Surrogate-model predictions for real and hypothetical materials (not first-principles results)

We ran ML-r2SCAN on Hf2Ga2N (P1) and found that its predicted band gap is 0.00 eV.

We ran ML-PBEsol+SOC on Pd5Pt2 (C2/m) and found that its bulk resistivity at room temperature is 15.2 uOhm cm.

When amorphous In68Sn17Si15 oxide is calculated with ML-r2SCAN (remark: a learned potential made the glass), the static dielectric constant is 14.1.

When non-crystalline Ge32Si7Sb16Se45 is calculated with ML-HSE06 (remark: a learned potential made the glass), the predicted energy gap excluding band tails is 1.67 eV.